# Neural-network predictions

amorphous Co71Zr23W6 was studied in ML-r²SCAN (remark: a learned potential made the glass; the modulus is about 15% above a fully relaxed glass's), where its tensile modulus equals 133 GPa.

Within ML-r2SCAN+rVV10, amorphous Ge32Sn10S41Te17 (remark: a learned potential made the glass) is found to have a tensile modulus of 25.4 GPa.